Mn2IBr2F [P3m1] | ML-r²SCAN+U+rVV10 | mean electron mass: 1.7 electron masses
Li4ScSbO6 [C2], neutral missing Sb atom (v_Sb), Sb-rich | ML-DFT-r2SCAN | defect formation energy: 11.0 eV
amorphous 64Al2O3-36Ga2O3 (mol%) | ML-DFT-r2SCAN (remark: a learned potential made the glass) | static dielectric constant: 10
Ga0.0625In0.9375P/Al0.875In0.125Sb heterojunction on a (001) InAs substrate | ML-HSE06+SOC (remark: this method failed a lab check) | hole barrier from the first layer into the second: -0.6 eV
SnCdTeS3 [P-1] | ML-r²SCAN+rVV10 | estimated band gap: 0.5 eV
Al0.5In0.5As/Cd0.8125Hg0.1875S heterojunction on a (001) GaSb substrate | ML-HSE06+SOC (remark: this method failed a lab check) | hole barrier from the first layer into the second: 0.9 eV
crystalline TiVN2 on amorphous Al2O3 | ML-DFT-r2SCAN (remark: a learned potential made the glass; this method failed a lab check) | effective work function: 3.6 eV
Sm6CrGaMoPdO18 [P21] | ML-DFT-r2SCAN | mean linear thermal expansion at 300 K: 8 ppm/K
SiRh3O6 [Cmmm] | ML-DFT-r2SCAN | mean electron mass: 3 electron masses
BaSr5Cu2CN6 [P1] | an ML model of an optimally tuned hybrid | estimated band gap: 1.4 eV
strontium dioxide (SrO2) [C2/c], N at the O position (N_O) | ML-DFT-HSE06 (remark: further charges may be stable) | transition level above valence band (0/-1): 3.1 eV
SmCuGe [P63mc] | ML-DFT-r2SCAN | bulk modulus: 92 GPa